Estimated by a model fitted to DFT

## Ni₃Se₂(01-12)/Sr₂SnS₄(100)
ML-estimated r2SCAN+rVV10 results
remark: this method failed a lab check: work of separation
separation work: 0.48 J/m^2

## cubic C(100)/CdP₂(010)
ML-estimated r2SCAN+rVV10 results
separation work: 2.39 J/m^2

## Pm-3m RuAl(110) on Fm-3m Pd(100)
ML-estimated r2SCAN+rVV10 results
separation work: 4.21 J/m^2

## P6/mmm LaCu2(0001) on Pm-3n Nb3Ge(111)
ML-estimated r2SCAN+rVV10 results
separation work: 3.89 J/m^2

## Ta(100)/Ba₃GeO(010)
ML-estimated r2SCAN+rVV10 results
remark: this method failed a lab check: work of separation
separation work: 1.25 J/m^2

## Pm-3m VIr3(100) on I-42d ZnGeP2(100)
ML-estimated r2SCAN+rVV10 results
remark: this method failed a lab check: work of separation
separation work: 3.55 J/m^2

## P63/m Sr3GaN3(0001) on Fm-3m BaF2(111)
ML-estimated r2SCAN+rVV10 results
separation work: 0.86 J/m^2

## ScPd₃(110)/BiOCl(001)
ML-estimated r2SCAN+rVV10 results
remark: this method failed a lab check: work of separation
separation work: 0.81 J/m^2

## NbC(100)/BaGeF₆(10-10)
ML-estimated r2SCAN+rVV10 results
remark: this method failed a lab check: work of separation
separation work: 0.68 J/m^2

## Co₂Si(001)/V(110)
ML-estimated r2SCAN+rVV10 results
separation work: 5.38 J/m^2

## Na₂O(110)/CuPd(110) interface
ML-estimated r2SCAN+rVV10 results
remark: this method failed a lab check: a work of adhesion's change between two substrates
ideal work of separation (W_sep): 1.36 J/m^2

## TiB₂(10-12)/FePt(100)
ML-estimated r2SCAN+rVV10 results
separation work: 4.2 J/m^2